Machine-learning estimates, not calculations

* ζ-Fe2N-type W₂C(010) on orthorhombic ZrSi(001): ML-predicted r2SCAN+rVV10 work of separation 4.27 J/m²
* hexagonal TaSi₂(10-10) on monoclinic TiS₃(001): ML-predicted r2SCAN+rVV10 (remark: this method failed a lab check: work of separation) work of separation 1.94 J/m²
* orthorhombic ZrPtGe(100) on tetragonal Cu₂CdSnS₄(001): ML-predicted r2SCAN+rVV10 (remark: this method failed a lab check: work of separation) work of separation 2.77 J/m²
* monoclinic Pt₆Si₅(001) on cubic SnF₃(111): ML-predicted r2SCAN+rVV10 (remark: this method failed a lab check: work of separation) work of separation 0.79 J/m²
* 3C-Ag(111) on hexagonal Mo₂GaC(0001): ML-predicted r2SCAN+rVV10 work of separation 3.23 J/m²
* Pmmn Cu3Al(021) on P4/mmm NbRu(110): ML-predicted r2SCAN+rVV10 work of separation 3.92 J/m²
* α-V₃S(110) on tetragonal MnF₂(100): ML-predicted r2SCAN+rVV10 (remark: this method failed a lab check: work of separation) work of separation 1.36 J/m²
* face-centered cubic Rh(111) on tetragonal Bi₂O₂Se(112): ML-predicted r2SCAN+rVV10 (remark: this method failed a lab check: work of separation) work of separation 1.67 J/m²
* Cmcm ZrSi(001) on P2/c InNbO4(010): ML-predicted r2SCAN+rVV10 (remark: this method failed a lab check: work of separation) work of separation 1.82 J/m²
* P4/mbm YB4(001) on Fm-3m Al(100): ML-predicted r2SCAN+rVV10 work of separation 2.49 J/m²
* P6/mmm HfB2(10-11) on Im-3m Na(100): ML-predicted r2SCAN+rVV10 work of separation 1.29 J/m²
* tetragonal CuInS₂(110) on cubic Mg₂Si(110): ML-predicted r2SCAN+rVV10 work of separation 1.12 J/m²
* face-centered cubic Pb(111) on cubic FeRh(110): ML-predicted r2SCAN+rVV10 work of separation 2.15 J/m²
* monoclinic Pt₃Si(110) on cubic RbF(100): ML-predicted r2SCAN+rVV10 (remark: this method failed a lab check: work of separation) work of separation 0.47 J/m²
* Ba(110) on N-ended Ta2N(0001) (ε-Fe2N structure): ML-predicted r2SCAN+rVV10 (remark: this method has passed no lab check, and failed one on pairs that react) work of separation 2.18 J/m²
* Ti-terminated CaTiO₃(010)–Ni(001) interface: ML-predicted r2SCAN+rVV10 (remark: this method failed a lab check: a work of adhesion's change between two substrates) work of separation 1.79 J/m²
* L12 VRh₃(111) on orthorhombic GdAlO₃(110): ML-predicted r2SCAN+rVV10 (remark: this method failed a lab check: work of separation) work of separation 1.54 J/m²
* Pnma GeS(001) on Immm RbO(001): ML-predicted r2SCAN+rVV10 work of separation 0.29 J/m²
* Cmcm ZrGe2(010) on I4/mcm Ta2B(001): ML-predicted r2SCAN+rVV10 work of separation 4.73 J/m²
* cubic Laves phase PrMg₂(100) on B1 LiF(100): ML-predicted r2SCAN+rVV10 (remark: this method failed a lab check: work of separation) work of separation 0.42 J/m²
* orthorhombic CaH₂(001) on chalcopyrite MgGeP₂(100): ML-predicted r2SCAN+rVV10 work of separation 0.83 J/m²
* orthorhombic LiC(101) on tetragonal SrTiN₂(001): ML-predicted r2SCAN+rVV10 work of separation 1.02 J/m²
* α-Co₂Si(100) on trigonal SiO₂(10-11): ML-predicted r2SCAN+rVV10 (remark: this method failed a lab check: work of separation) work of separation 2.21 J/m²
* orthorhombic PbCl₂(001) on orthorhombic Mg₂SiO₄(100): ML-predicted r2SCAN+rVV10 work of separation 0.58 J/m²
* hexagonal Sr(0001) on antifluorite K₂S(110): ML-predicted r2SCAN+rVV10 (remark: this method failed a lab check: work of separation) work of separation 0.51 J/m²
* monoclinic Sr₂Ru₃O₁₀(100) on rhombohedral ScBO₃(10-11): ML-predicted r2SCAN+rVV10 (remark: this method failed a lab check: work of separation) work of separation 0.77 J/m²
* body-centered cubic Mo(110) on MgCu2-type YPt₂(110): ML-predicted r2SCAN+rVV10 work of separation 4.09 J/m²
* CaCu5-type YCo₅(0001) on tetragonal ZrS(001): ML-predicted r2SCAN+rVV10 work of separation 2.06 J/m²
* cubic NiAl(110) on trigonal HfTe₂(0001): ML-predicted r2SCAN+rVV10 work of separation 0.48 J/m²
* cubic MgRh₂O₄(100) on chalcopyrite CuInTe₂(001): ML-predicted r2SCAN+rVV10 work of separation 2.43 J/m²
* P6/mmm NbAu2(10-10) on I-42d CuBSe2(103): ML-predicted r2SCAN+rVV10 (remark: this method failed a lab check: work of separation) work of separation 2.5 J/m²
* polar orthorhombic hafnia-structured HfO₂(100)–Ba(110) interface: ML-predicted r2SCAN+rVV10 (remark: this method failed a lab check: a work of adhesion's change between two substrates) work of separation 1.3 J/m²